Estimated by a model fitted to DFT

Formula & Theory & Remark & Work of separation [J/m²] \\
\hline
Y4C5(010) on top of Cu2CdGeS4(010) & estimated r²SCAN+rVV10 & this method failed a lab check: work of separation & 2.78 \\